{"formula": "Cu3 Mg2 Y1", "sg": "No. 123", "xc": "ML-r²SCAN", "ε″ (interband, 1.5 eV)": 13.3}